{"formula": "GdNbO28Sn2V8", "sg": "P-1", "xc": "ML-HSE", "electronic contribution to the dielectric constant": 3.59}
{"formula": "LaO12PdRbSiTe2", "sg": "P-1", "xc": "ML-HSE06, on the structure from r2SCAN+U", "electronic contribution to the dielectric constant": 3.60}
{"formula": "H14C16N2O3", "sg": "R-3m", "xc": "ML-r²SCAN", "electronic contribution to the dielectric constant": 2.91}
{"formula": "AgAlSeTe", "sg": "I212121", "xc": "ML-r²SCAN", "ion-clamped dielectric constant (r²SCAN)": 6.85}
{"formula": "Ga2MoO5", "sg": "Pnnm", "xc": "ML-r²SCAN", "ion-clamped dielectric constant (r²SCAN)": 5.17}
{"formula": "Hf2N5ScZr", "sg": "Cm", "xc": "ML-r²SCAN", "ion-clamped dielectric constant (r²SCAN)": 7.96}
{"formula": "YMg2H7", "sg": "P41212", "xc": "ML-HSE", "electronic contribution to the dielectric constant": 5.02}
{"formula": "InAl4N5", "sg": "P21", "xc": "ML-r²SCAN", "electronic contribution to the dielectric constant": 4.63}
{"formula": "FeGdF6", "sg": "P-1", "xc": "ML-r2SCAN and HSE06", "electronic contribution to the dielectric constant": 2.34}
{"formula": "K2LiTa3O9", "sg": "C2/c", "xc": "ML-HSE", "electronic contribution to the dielectric constant": 3.94}
{"formula": "In2O7Pa2S", "sg": "R-3m", "xc": "ML-r²SCAN", "ion-clamped dielectric constant (r²SCAN)": 5.88}
{"formula": "LaBiSbO6", "sg": "P-1", "xc": "ML-HSE", "electronic contribution to the dielectric constant": 4.36}
{"formula": "GeNiO3", "sg": "R-3", "xc": "ML-HSE06, on the structure from r2SCAN+U", "electronic contribution to the dielectric constant": 4.06}
{"formula": "CoF3", "sg": "R-3c", "xc": "ML-HSE", "electronic contribution to the dielectric constant": 3.05}
{"formula": "HLiO4SnZn", "sg": "Pmn21", "xc": "ML-r²SCAN", "electronic contribution to the dielectric constant": 3.55}
{"formula": "Cr3K2LiO12Sb", "sg": "R3m", "xc": "ML-HSE", "electronic contribution to the dielectric constant": 3.21}
{"formula": "Ag9La2O3Se12V3", "sg": "C2", "xc": "ML-HSE", "electronic contribution to the dielectric constant": 7.40}
{"formula": "Ca2O8Sn3", "sg": "C2/m", "xc": "ML-HSE", "electronic contribution to the dielectric constant": 3.30}
{"formula": "NaBiMgTeO6", "sg": "P21/m", "xc": "ML-HSE", "electronic contribution to the dielectric constant": 3.98}
{"formula": "CoBiO", "sg": "P213", "xc": "ML-r²SCAN", "electronic contribution to the dielectric constant": 22.8}
{"formula": "BiBO3", "sg": "Pnn2", "xc": "ML-r²SCAN", "electronic contribution to the dielectric constant": 4.36}
{"formula": "ordered Mg3.5Cd0.5Si4B8S3O21", "sg": "Pmm2", "xc": "ML-r²SCAN", "electronic contribution to the dielectric constant": 2.96}
{"formula": "BaBr2·2H2O", "sg": "C2/c", "xc": "ML-HSE", "electronic contribution to the dielectric constant": 2.92}
{"formula": "GeMg2O4", "sg": "P4122", "xc": "ML-r²SCAN", "ion-clamped dielectric constant (r²SCAN)": 3.17}
{"formula": "LaO6WY", "sg": "P-4", "xc": "ML-r²SCAN", "electronic contribution to the dielectric constant": 4.42}
{"formula": "Cu3Hf3Li6TaTe13", "sg": "Amm2", "xc": "ML-r²SCAN", "ion-clamped dielectric constant (r²SCAN)": 8.2}
{"formula": "Ca8F30In4Sr3", "sg": "P-31m", "xc": "ML-PBE0", "electronic contribution to the dielectric constant": 2.27}
{"formula": "OPb", "sg": "P212121", "xc": "ML-r2SCANh", "electronic contribution to the dielectric constant": 5.89}
{"formula": "La2HgO4", "sg": "C2/m", "xc": "ML-r²SCAN", "electronic contribution to the dielectric constant": 4.30}
{"formula": "Cd4O(PO4)2", "sg": "P21/c", "xc": "ML-r2SCANh", "electronic contribution to the dielectric constant": 3.18}
{"formula": "Na2O3Ti", "sg": "C2/c", "xc": "ML-r²SCAN", "ion-clamped dielectric constant (r²SCAN)": 3.20}
{"formula": "AgCaFSe", "sg": "P4/nmm", "xc": "ML-r²SCAN", "ion-clamped dielectric constant (r²SCAN)": 5.50}